Estimated by a model fitted to DFT

crystal & system & theory & remark & (0/1-) level relative to the valence band maximum [eV] \\
\hline
m-HfO2 & Nb_Hf–Nb_Hf center & ML-predicted hybrid DFT (HSE06) & shallow levels aren't counted & 4.45 \\